Properties predicted by machine learning for known or invented materials (not simulated directly).

[ML-DFT-r2SCAN] HfP₂ (hafnium diphosphide) in Cmc2₁, no. 36, Hf–P antisite pair, charge: 0: formation energy of a close antisite pair = 4.0 eV